Surrogate-model predictions

Task: estimate the ML-HSE06 result for a complex of the Hf-on-Ga substitution and an interstitial Mn atom at nearest-neighbour separation in wurtzite GaN.
Answer: binding energy (attraction positive) for Hf_Ga(+1) + Mn_i(+3) → Hf_Ga–Mn_i(+4) -1.43 eV

Q: What does ML-HSE06 give for C substituting for O paired with a Sn vacancy in tetragonal SnO?
A: The binding energy at E_F = mid-gap is 3.1 eV.